Approximate values: calculated results with some random noise added.

The predicted upper-bound migration barrier for 3D percolation for C migration by the interstitial mechanism in Si2N2O (Cmc21, orthorhombic, charge -2), using approximate r²SCAN, is about 3.06 eV.
Note on Pt migration by the interstitial mechanism in ZnO (P63mc, wurtzite, charge 0): upper-bound migration barrier for 3D percolation with approximate r²SCAN is 1.38 eV.
The upper-bound migration barrier for 3D percolation for Pd migration by the interstitial mechanism in GaN (P63mc, wurtzite, charge +2, unpaired electrons: 2) (remark: If the spin changes on the way, to 0 unpaired electrons, the barrier in r2SCAN could be as low as 0.41 eV; If the spin changes on the way, to 0 unpaired electrons, the barrier in HSE06 could be as low as 0.44 eV), according to approximate r²SCAN, is 1.02 eV.
For reference, the approximate r²SCAN upper-bound migration barrier for 3D percolation for Au interstitial migration in trigonal O2Si (P3221, No. 154, α-quartz, +1 charge state) is about 0.63 eV.
Approximate r²SCAN | vacancy-mediated P diffusion on the Si sublattice in hexagonal CSi (P63mc, No. 186, 4H, +1 charge state) (remark: The program warned of excitonic_instability at the lowest form or on the highest hop, so an electronic state may not be the lowest; At the highest saddle the closed shell isn't the lowest electronic state; If the spin changes on the way, to 2 unpaired electrons, the barrier in r2SCAN could be as low as 5.53 eV; If the spin changes on the way, to 2 unpaired electrons, the barrier in HSE06 could be as low as 6.24 eV) | upper-bound migration barrier for 3D percolation | about 6.66 eV
With the approximate r²SCAN functional, the upper-bound migration barrier for 3D percolation for Al migration by the interstitial mechanism in ZrO2 (P42/nmc, tetragonal, charge +3) (remark: 1 of the search's elastic bands or relaxations gave no result, which could hide a lower path; The r2SCAN search in 96 sites also met a path whose top is at only about 2.1 eV) works out to 3.06 eV.
Applied to Pt interstitial migration in tetragonal OSn (P4/nmm, No. 129, tetragonal, neutral), approximate r²SCAN gives the upper-bound migration barrier for 3D percolation as 3.0 eV.
Result for vacancy-mediated Cu diffusion on the Ta sublattice in hexagonal NTa (P-6m2, No. 187, WC-type) (remark: 2 of the search's elastic bands or relaxations gave no result, which could hide a lower path), approximate r²SCAN level, upper-bound migration barrier for 3D percolation: 4.35 eV.
